Machine-learning estimates for possibly hypothetical materials (not first-principles results):

Calculations on the (112) surface plane of iron monoboride (FeB) [I4_1/amd] with ML-RPBE yield an adsorption energy of OH calculated with the RPBE functional of -0.17 eV.
Calculations on the (1-31) surface plane of zirconium osmium oxide (Zr15OsO32) [P1] with ML-DFT-r2SCAN yield a surface energy σ of 1.34 J/m2.
With ML-DFT-r2SCAN, we obtain for a neutral Pd vacancy in Ba2CoPd3O6 [Fmmm] (Pd-rich) a formation energy E_f of 0.99 eV.
Calculations on the Nb-Co-Pb compound NbCoPb [F-43m] with ML-DFT-HSE06 yield a predicted electronic band gap of 1.28 eV.
Calculations on the (112) surface plane of Sm3Te7In4 [C2/m] with ML-BEEF-vdW, on RPBE's structures yield a BEEF-vdW-computed energy of adsorption for OH of -0.97 eV.
Calculations on PdSiS [Pca2_1] with ML-DFT-r2SCAN (remark: without LO-TO splitting) yield an ω_max(Γ) of 462 1/cm.
With ML-r2SCAN+rVV10, we obtain for the La-In-Mg compound LaInMg2 [R-3m] a predicted electronic band gap of 0.00 eV.
Calculations on the (102) surface of Ca2CuZn [Amm2] with ML-DFT-r2SCAN yield a surface energy σ of 0.68 J/m2.